Estimates for ideal, clean interfaces

Task: estimate the ML-estimated r2SCAN+rVV10 result for P6422 TaSi2(10-10) on Fd-3m YPt2(110).
Answer: work of separation 3.72 J/m²

Q: What does ML-estimated r2SCAN+rVV10 give for Ni (001) in contact with B-terminated ReB2 (0001) (rhenium diboride type) (remark: this method has passed no lab check, and failed one on pairs that react)?
A: The work of separation is 4.51 J/m².